Estimates, from a fitted model

Each compound, then its ML-estimated atomic volume Ω [Å³/atom]
Sb2Au5F21 15.32
GdH5Se2O8 11.51
NaHoN2 13.98
Tl4C3Br7Cl5 28.7
Rb3EuSi3O9 (Pmn21, #31) 16.09
KNb2F12 (P-1, #2) 15.17
K2In2PtCl10 27.8
KBaAuS3 27.8
Ce12Ge2HgS11N8 20.4
Ir(SeO4)2 13.81
BaLa2PdO5 15.47
PtB3 9.03
Li2PbSe3 24.2
ZnTeC3Rb10N2 33.4
DyCr3IN3O10 13.66
Ba3V6N8O6 14.28